ML-r2SCAN+rVV10 gives Nb₂Y₃La₃Ba₆S₁₆ (space group P321, no. 150) an electron band mass of 0.78 m0.

ML-r2SCAN+rVV10 predicts that PtFr₂Cl₆ (space group R3̄, no. 148) has an electron band mass of 2.40 m0.

ML-r2SCAN+rVV10 predicts that K₃AsSe₁₆ (space group Fd3̄, no. 203) has an electron band mass of 1.17 m0.

ML-r2SCAN+U predicts that Li4CoSiO6 (space group C2) has an electron band mass of 10.5 m0.

ML-r²SCAN gives NaLa(SeO3)2 (space group Cmc21) an electron band mass of 2.73 m0.

ML-r2SCAN, without spin-orbit coupling, over all directions gives CdAg₁₆Ca₇Se₁₆ (space group P2/m, no. 10) an electron band mass of 0.192 m0.

ML-r2SCAN+U predicts that Pd₂Fe₄Y₄Ca₁₁O₂₆ (space group P2₁/c, no. 14) has an electron band mass of 6.5 m0.

ML-r2SCAN+U predicts that TiNpBaO₆ (space group P3̄1c, no. 163) has an electron band mass of 17.8 m0.

ML-r2SCAN+U predicts that Ir₂Mn₃ThSr₆S₁₈ (space group Imm2, no. 44) has an electron band mass of 2.15 m0.

ML-r2SCAN+U+rVV10 predicts that CrCuFrBr₆ (space group C2, no. 5) has an electron band mass of 10.8 m0.

ML-r2SCAN+U predicts that Cu₃NiO₆H₆Br₂ (space group R3̄m, no. 166) has an electron band mass of 16.3 m0.

ML-r²SCAN gives RuCsC₄O₈ (space group Cmcm, no. 63) an electron band mass of 13.1 m0.

ML-r2SCAN+rVV10 gives GdSBr (space group P2₁/c, no. 14) an electron band mass of 7.1 m0.

ML-r²SCAN gives MoYO₅ (space group P2₁/c, no. 14) an electron band mass of 5.5 m0.

ML-r²SCAN predicts that AgCr₆Tl₄KF₂₄ (space group R3̄m, no. 166) has an electron band mass of 3.7 m0.

ML-r²SCAN gives Rb2GaF5 (space group Pmn21) an electron band mass of 0.57 m0.

ML-r²SCAN gives Ca8Ga8O19 (space group Cm) an electron band mass of 0.58 m0.

ML-HSE06 with spin-orbit coupling where it matters, over all directions gives In₂Ra₂O₅ (space group Pnma, no. 62) an electron band mass of 0.29 m0.

ML-r²SCAN gives BiRh₂CoO₆ (space group R3, no. 146) an electron band mass of 1.96 m0.

ML-r²SCAN predicts that Ba6SrHfB6O18 (space group R-3) has an electron band mass of 1.66 m0.

ML-r2SCAN+rVV10 gives BiScTl₂Te₄ (space group P2/m, no. 10) an electron band mass of 0.266 m0.

ML-r2SCAN+rVV10 predicts that C10H12Cl2O (space group P-1) has an electron band mass of 6.0 m0.

ML-r2SCAN+rVV10 gives Cr₂Hf₂Ba₃Se₁₄S (space group P1, no. 1) an electron band mass of 1.76 m0.

ML-r2SCAN+U gives Zn₂TlO₄ (space group P2/m, no. 10) an electron band mass of 0.38 m0.

ML-r2SCAN+rVV10 predicts that C₁₁H₁₀Cu₂I₂N₂S (space group P1̄, no. 2) has an electron band mass of 5.6 m0.

ML-r²SCAN predicts that Ag2Ga2TeS3 (space group C2) has an electron band mass of 0.163 m0.

ML-r²SCAN predicts that Sc₂O₂Te (space group I4/m, no. 87) has an electron band mass of 1.33 m0.

ML-r2SCAN+rVV10 gives NaCsAsH (space group P3m1, no. 156) an electron band mass of 0.250 m0.

ML-r2SCAN+U predicts that Cr₂V₂Mn₂SrO₁₁ (space group P2₁/c, no. 14) has an electron band mass of 12.3 m0.

ML-r²SCAN gives CsPrS₂O₈ (space group Pnna, no. 52) an electron band mass of 3.5 m0.

ML-r2SCAN+rVV10 predicts that ZrNaFrTe₃ (space group C2/c, no. 15) has an electron band mass of 1.04 m0.

ML-r2SCAN+U gives V₃Sr₂O₉ (space group Cc, no. 9) an electron band mass of 5.2 m0.